According to ML-r2SCAN+rVV10 with HSE06 band edges, 1L-Bi2Se3 on a NiTe2 electrode (remark: this method failed a lab check) has an electron barrier of -0.62 eV. According to ML-r2SCAN+rVV10, Sr6MgZn3Cd2S9O3 (P-1) has a mean lattice thermal conductivity with one isotope of each element at 300 K by the Boltzmann equation in r2SCAN of 1.65 W/(m K).